Surrogate-model predictions for real and hypothetical materials (not calculations)

With ML-DFT-r2SCAN, we obtain for CaZnFeBi7 (Pmm2) a modulus of rigidity (G) of 12.2 GPa.
With ML-DFT-r2SCAN, we obtain for Zn3TeSe2 (P3m1) an optical permittivity ε_opt of 6.89.
Calculations on amorphous W93Co7 oxide with ML-DFT-r2SCAN (remark: a learned potential made the glass) yield a DC dielectric constant of 12.1.
With ML-DFT-HSE06, we obtain for SrCo2F8 (R-3) a predicted bandgap energy of 4.22 eV.
Calculations on the (121) surface of Ti6Co5Rh (Immm) with ML-RPBE yield a ΔE_H (RPBE) of -0.70 eV.
With an ML model of an optimally tuned hybrid with spin-orbit coupling, we obtain for Sn(SH)Br (P63mc) a predicted bandgap energy of 2.87 eV.
With ML-DFT-r2SCAN, we obtain for a Mn2IrB(021) slab (Pnma) an electron work function of 4.33 eV.
Calculations on AgVOBr4 (P2_1/c) with ML-DFT-r2SCAN yield a hole effective mass of 2.04 m_e.
Calculations on FePt12OsZn2 (P4/mmm) with ML-DFT-r2SCAN yield an incompressibility of 252 GPa.
With ML-r2SCAN+rVV10, we obtain for an Y4Ni4In(100) slab (C2/m) an electron work function of 2.89 eV.
Calculations on amorphous Ga53In47 oxide with ML-r2SCAN+rVV10 (remark: a learned potential made the glass) yield a density ρ of 6.08 g/cc.
With ML-DFT-r2SCAN, we obtain for RbFeIrGe2 (I-4m2) an incompressibility of 40.9 GPa.
With ML-DFT-r2SCAN, we obtain for an AlGa2Si6C6N3(11-20) slab (R3m) an ionization energy of 5.18 eV.
With ML-DFT-HSE06, we obtain for Ba16NbV3Cr4Se32 (Cmc2_1) a predicted bandgap energy of 1.14 eV.
Calculations on CsLa5Si3Bi2 (I4/mmm) with ML-DFT-r2SCAN yield a modulus of rigidity (G) of 21.2 GPa.
Calculations on a-Si0.8Y0.2O1.072N0.552 with ML-DFT-r2SCAN (remark: a learned potential made the glass) yield a formation energy of -2.37 eV/atom.